Values estimated by a neural network for materials that may not exist (not simulated directly)

With ML-r2SCAN, we obtain for Sc6PdC4 [Cmcm] an elastic constant (C33) of 203 GPa. Calculations on platinum lanthanum sulfide (PtLaS₄) [C2/m] with ML-r2SCAN+rVV10 yield an elastic constant (C33) of 99 GPa. With ML-r2SCAN, we obtain for intermetallic MgTa₂Pd₉ [P4/mmm] an elastic constant (C33) of 270 GPa. Calculations on intermetallic Ag₃Ni [Pnma] with ML-r2SCAN yield an elastic constant (C33) of 167 GPa. Calculations on magnesium zinc sulfide (Mg₂ZnS₃) [Imm2] with ML-r2SCAN yield an elastic constant (C33) of 87 GPa. Calculations on Sn₂(SO₄)₃ [P1̄] with ML-r2SCAN yield an elastic constant (C33) of 60 GPa. Calculations on intermetallic Na₆Er₂Tm₄Hg₉ [P4] with ML-r2SCAN+rVV10 yield an elastic constant (C33) of 57 GPa. Calculations on thallium lead selenide (TlPbSe₂) [Pmmn] with ML-r2SCAN yield an elastic constant (C33) of 65 GPa.